Machine-learning estimates for materials that may not exist (not simulated directly).

Crystal  Symmetry  Case  Method  Remark  Result
tetragonal ZnTh2Sc  I4/mmm  -  ML-r2SCAN  -  shear modulus 34.9 GPa
monolayer BiOI on NiSi2(111)  -  -  ML-r²SCAN+rVV10  -  unrelaxed work of separation 0.28 J/m²
monoclinic AuBaO2  C2/m  Nd_Ba  ML-HSE06  further charges may be stable; 4f levels left out  transition level above valence band (+1/0) 2.09 eV
tetragonal CdSrAsF  P4/nmm  -  ML-r2SCAN  -  predicted band gap 1.39 eV
hexagonal MnV2Zn3B4W4  P-6m2  -  ML-r2SCAN  -  formation energy -0.30 eV/atom
Fe-Y metallic glass (9 at.% Y, balance Fe)  -  -  ML-r2SCAN  a learned potential made the glass  formation energy 0.12 eV/atom
cubic Co2MnSi (111)/orthorhombic LaInO3 (100) junction  -  -  ML-r²SCAN+rVV10  this method failed a lab check  work of separation 2.38 J/m²
In0.125Al0.875Sb/In0.875Al0.125As heterojunction, coherently strained to (001)-oriented InAs  -  -  ML-HSE06 + spin-orbit coupling  this method failed a lab check  electron barrier from the first layer into the second -1.19 eV